Rough figures, taken from calculations and perturbed at random.

For substitutional C on Si site 1 (1 Ti, 1 Ge and 3 Si neighbors) in plane 1 of the amorphous Ti$_{0.50}$(Si,Ge)0.50/Si$_{0.5}$Ge$_{0.5}$ interface (sample 17), the bulk-to-site segregation energy expected from approximate HSE06+SOC is about -0.5 eV.
[approximate r2SCAN (VASP, unrelaxed)] The bulk-to-site segregation energy for P_Si in the film at the a-Ti$_{0.50}$Si$_{0.50}$/Si interface (sample 1, site 5, neighbors: 5 Ti, 3 Si) is about -0.8 eV.
For the bulk-to-site segregation energy of substitutional As on Si site 4 (5 Ti, 1 Ge and 2 Si neighbors) in the amorphous Ti$_{0.62}$(Si,Ge)0.38 contact layer on Si$_{0.5}$Ge$_{0.5}$ (sample 2), approximate HSE06+SOC yields -1.68 eV.
Going by approximate HSE06+SOC, the bulk-to-site segregation energy for Sn_Si at the a-Zr$_{0.50}$Si$_{0.50}$/Si contact (plane 4, site 1, 4 Si neighbours, sample 2) should be about 0.26 eV.
We consider the Ga dopant occupying Si site 1 in layer 1 of an amorphous Ti$_{0.33}$(Si,Ge)0.67 contact to Si$_{0.5}$Ge$_{0.5}$ (1 Ge and 3 Si nearest neighbors, sample 3), for which the approximate r2SCAN (VASP, relaxed, k points: 4) bulk-to-site segregation energy is -0.38 eV.
The bulk-to-site segregation energy for Al_Si in the film at the a-Ti$_{0.50}$Si$_{0.50}$/Si interface (sample 6, site 4, neighbors: 6 Ti, 1 Si), according to approximate r2SCAN (VASP, unrelaxed), is -0.52 eV.
The approximate HSE06+SOC result for the bulk-to-site segregation energy of Si-site C at the junction of amorphous Ti$_{0.62}$Si$_{0.38}$ with Si (sample no. 1, layer 2, site no. 3, local environment: 1 Ti, 4 Si) is 0.29 eV.
The approximate r2SCAN (Ansatz, on VASP's structure) value of the bulk-to-site segregation energy for substitutional P on Si site 1 (2 Ti, 1 Ge and 3 Si neighbors) in plane 1 of the amorphous Ti$_{0.50}$(Si,Ge)0.50/Si$_{0.5}$Ge$_{0.5}$ interface (sample 4) is -0.6 eV.
As for B for Si in plane 3 (site 1, with 4 Si as neighbours) at a contact of amorphous Hf0.50Si0.50 on Si, sample 1, the bulk-to-site segregation energy with approximate r2SCAN (VASP, relaxed, spin orbit: False) comes out at about -0.4 eV.
